crystal & space group & system & functional & remark & result \\
\hline
a-AlNO$_4$/WSe$_2$ monolayer interface & - & - & ML-r²SCAN with hybrid band edges & a learned potential made the glass; this method failed a lab check & conduction band offset ΔE$_c$ (positive if lower in WSe$_2$) 0.9 eV \\
Cu$_2$Mo$_2$Te$_5$ & P1, No. 1 & (-211) facet & ML-r²SCAN+rVV10 & - & specific surface energy 0.4 J/m^2 \\
Al$_2$Sb & I4/mmm, No. 139 & (001) facet & ML-r²SCAN & - & specific surface energy 0.4 J/m^2 \\
Al(110)/GeS monolayer contact & - & - & ML-r²SCAN+rVV10 & - & unrelaxed interfacial cleavage energy 1.1 J/m^2 \\
LaIrO$_3$ & Pnma, No. 62 & Va$_\text{O}$ migration, ion charge: -2, path: the easiest & ML-HSE06 on a learned potential's paths & - & migration barrier 1.4 eV \\
junction between BaTiO$_3$ and LaScO$_3$, pseudomorphic on K$_{0.5}$Ag$_{0.5}$TaO$_3$(001) & - & - & an ML model of a dielectric-dependent hybrid with spin–orbit coupling & this method failed a lab check & conduction band offset ΔE$_c$ (positive if lower in BaTiO$_3$) 2.8 eV \\
Ni$_3$C(01-12) (R-3c) on top of Mg$_4$Nb$_2$O$_9$(0001) (P-3c1) & - & - & ML-r²SCAN+rVV10 with HSE06 band edges & this method failed a lab check & n-type Schottky barrier height 1.5 eV \\
InAlP$_2$ & P-4m2, No. 115 & point defect Al$_\text{i}$ & ML-r²SCAN with HSE06 band edges & further charges may be stable & (+/0) level relative to the valence band maximum 2.2 eV \\
Mg2Ta3Ti2Bi2P3O24 & R3c & - & ML-r²SCAN & - & r2SCAN electronic dielectric constant 4.4 \\
Al0.75Ga0.25As/ZnS on GaAs(001) & - & - & ML-HSE06 with spin–orbit coupling & this method failed a lab check & valence band offset ΔE$_v$ (positive if lower in ZnS) 1.1 eV \\
V$_2$FeIr & Ama2, No. 40 & (010) facet & ML-RPBE & - & RPBE-calculated sulfur adsorption energy ΔE_S* -2.7 eV \\
YbDyMg$_2$Al$_2$ & Pn-3, No. 201 & - & ML-r²SCAN & 4f levels left out & predicted bandgap energy 0.0 eV \\
C(0001) (P6$_3$/mmc)/CaBe$_2$P$_2$(0001) (P-3m1) junction & - & - & ML-r²SCAN+rVV10 & this method failed a lab check & work of separation 0.4 J/m^2 \\
Mg3WO6 & R-3 & Sc on Mg's site, in the growth that favours it most & ML-r²SCAN with HSE06 band edges & further charges may be stable & formation energy (E$_F$ = E$_g$/2) -0.9 eV \\
BaMn$_2$Tl$_2$Sn$_2$F$_{14}$ & P-1, No. 2 & - & ML-r²SCAN+U & - & CBM effective mass 1.0 mₑ \\
Ca$_3$Ti/a-HfO$_2$ interface, with 7 interfacial O atoms per nm² & - & - & ML-r²SCAN & a learned potential made the glass; this method failed a lab check & effective workfunction Φ$_{eff}$ 3.3 eV \\